Machine-learning estimates, not calculations

Calculations on a Ba₂Bi₂O₅ (100)/Bi₂Se₃ (0001) stack with ML-predicted r2SCAN+rVV10 yield a work of separation per unit area of 0.24 J/m2.
Calculations on a MgPd (110)/LuIr₂ (100) stack with ML-predicted r2SCAN+rVV10 yield a work of separation per unit area of 3.13 J/m2.
With ML-predicted r2SCAN+rVV10, we obtain for a Ta₅N₆ (0001)/tetragonal HfO₂ (100) stack (remark: this method failed a lab check: work of separation) a work of separation per unit area of 2.43 J/m2.
With ML-predicted r2SCAN+rVV10, we obtain for a SrHg (110)/HfTe₂ (0001) stack a work of separation per unit area of 0.95 J/m2.
Calculations on a Cs (110)/Ga (100) stack with ML-predicted r2SCAN+rVV10 yield a work of separation per unit area of 0.85 J/m2.
Calculations on Im-3m Ta(110) on P63/mmc Hf2S(10-10) with ML-predicted r2SCAN+rVV10 yield a work of separation per unit area of 3.22 J/m2.
Calculations on a V₃Sb (100)/PaAs₂ (001) stack with ML-predicted r2SCAN+rVV10 yield a work of separation per unit area of 2.38 J/m2.
Calculations on Pm-3m VIr3(110) on Pm-3m LaPd3(100) with ML-predicted r2SCAN+rVV10 yield a work of separation per unit area of 4.27 J/m2.
Calculations on a Mo₃Si (100)/MgAg (100) stack with ML-predicted r2SCAN+rVV10 yield a work of separation per unit area of 2.67 J/m2.
Calculations on a Nb₂Se₃ (101̄)/NbP (001) stack with ML-predicted r2SCAN+rVV10 yield a work of separation per unit area of 2.58 J/m2.
Calculations on P4/nmm Ta2Se(001) on Pm-3m NbRh3(100) with ML-predicted r2SCAN+rVV10 yield a work of separation per unit area of 1.75 J/m2.
With ML-predicted r2SCAN+rVV10, we obtain for an Y₂BiO₂ (001)/Sb₂S₃ (101) stack (remark: this method failed a lab check: work of separation) a work of separation per unit area of 1.98 J/m2.
With ML-predicted r2SCAN+rVV10, we obtain for a CoB (001)/OsAs₂ (010) stack (remark: this method failed a lab check: work of separation) a work of separation per unit area of 3.02 J/m2.
With ML-predicted r2SCAN+rVV10, we obtain for a Cs₂TeBr₆ (111)/hexagonal BN (0001) stack a work of separation per unit area of 0.24 J/m2.
With ML-predicted r2SCAN+rVV10, we obtain for a Ni (100)/WC (112̄0) stack a work of separation per unit area of 4.78 J/m2.
Calculations on I4/mmm Rb2HgO2(110) on Fdd2 Au2O3(010) with ML-predicted r2SCAN+rVV10 yield a work of separation per unit area of 1.87 J/m2.